Rough figures, taken from calculations and perturbed at random

crystal, system, functional, binding energy (positive if they attract) (Fermi level at mid-gap) [eV]
baddeleyite-type HfO2, nearest-neighbor H_{i}–Sc_{Hf} pair, approximate DFT-HSE06, 0.55